At the ML-r²SCAN level, SnHo₄B₂P (space group P6̄m2, #187) shows a minimum Drude plasma frequency over polarization directions of 0.61 eV.